Neural-network predictions for possibly hypothetical materials (not first-principles results)

Task: estimate the ML-r2SCAN+rVV10 result for P-3m1 ZrSe2(0001) on Fddd Sc2Te3(001) (remark: this method failed a lab check).
Answer: W_sep 0.3 J m⁻²

Q: What does ML-r2SCAN with HSE06 band edges give for a H interstitial in Hg2CdZnS4 in I-42m (under the most favorable growth conditions for the defect) (remark: further charges may be stable)?
A: The midgap formation energy is 0.7 eV.

Q: What does ML-DFT (r2SCAN) give for Au and La on each other's sites in La4CuAu3 in Pmm2 (charge: 0)?
A: The site-exchange energy for two neighboring atoms is 2.4 eV.

Task: estimate the ML-DFT (r2SCAN) result for BaZnPdO4 in P63.
Answer: hole effective mass 5 mₑ